ML-r2SCAN meta-GGA gives trigonal LiLaO2 (P-3) an isotope-pure κph at room temperature, averaged over directions (BTE, r2SCAN) of 3.10 W/(m K).
ML-r2SCAN meta-GGA predicts that glassy Mg-Ta-O-N (cation ratio Mg:Ta = 51:49, N/(N+O) = 0.24) (remark: a learned potential made the glass) has a predicted bandgap energy with band tails included of 2.94 eV.
ML-r2SCAN+rVV10 with HSE06 band edges predicts that Pna21 MgSiN2(010) deposited on I-42m Cu2ZnGeS4(001) has a valence band step from Cu2ZnGeS4 to MgSiN2 of -1.13 eV.
ML-r2SCAN+rVV10 with HSE06 band edges gives the F_O defect in monoclinic PbRhZrGdO7 (P21/c) (in the growth that favours it most) (remark: further charges may be stable) a formation energy for EF in the middle of the band gap of 0.49 eV.
ML-r2SCAN meta-GGA predicts that monoclinic IrAsTe (P21/c) (at 300 K) has an isotopically pure κph of 24.1 W/(m K).
ML-r2SCAN meta-GGA predicts that ScV4Ru5 (P4/mmm) has a Drude plasma frequency of 3.75 eV.
ML-r2SCAN meta-GGA gives a dilute Te solute in β-tungsten an impurity solution energy relative to its pure element of 3.04 eV.
an ML model of an optimally tuned hybrid with spin-orbit coupling predicts that monoclinic InGeTe3As3 (P21) has a predicted band gap of 1.15 eV.
ML-r2SCAN meta-GGA predicts that Al with Sc in solid solution (900 K) has a ΔG_seg (bulk → GB) of -0.36 eV.
ML-r2SCAN meta-GGA predicts that monoclinic BeRb2S2 (C2/m) has a high-frequency dielectric constant of 3.14.
ML-r2SCAN+rVV10 gives amorphous Ge39Te35Se26 (remark: a learned potential made the glass) a ΔEf of -0.04 eV atom⁻¹.
ML-r2SCAN+rVV10 gives tetragonal Hg3Li8As5P3 (I-42m) a conduction-band effective mass of 0.247 m_0.